compound; space group; functional; bulk modulus B0 [GPa]
Ag₂Ni₇La₃; R-3m; ML-r²SCAN; 109
TiThO₄; I4₁/a; ML-r²SCAN+rVV10; 176
Nb₄NiB₄Ru; R-3m; ML-r²SCAN; 266
ZrCu₂Sc₂Se₅; C2/m; ML-r²SCAN+rVV10; 73
VNi3Ru4; Im-3m; ML-r²SCAN; 272
CdMgTeSe; P2/m; ML-r²SCAN; 39
AuPdZn₆Y₃Sr₃; I-4m2; ML-r²SCAN; 49
W₂TeSe₃; Imm2; ML-r²SCAN+rVV10; 50
Sr3Mg7Al2; R-3m; ML-r²SCAN; 33
CsTlCaO3; C2/c; ML-r²SCAN; 62
VO(HCO2)2; R-3; ML-r²SCAN+U; 32
Na₁₃O₂; P-1; ML-r²SCAN+rVV10; 11